Estimates from a network trained on simulations for possibly hypothetical materials.

junction between PbZrO₃ and AgTaO₃ (substrate: KTa₀.₂₅Sb₀.₇₅O₃(001)) by an ML model of a dielectric-dependent hybrid + SOC (remark: this method failed a lab check) => electron barrier from the first layer into the second -0.23 eV
junction between Sr₀.₅Ca₀.₅SnO₃ and SrSnO₃ (substrate: PbHfO₃(001)) by an ML model of a dielectric-dependent hybrid + SOC (remark: this method failed a lab check) => electron barrier from the first layer into the second -0.15 eV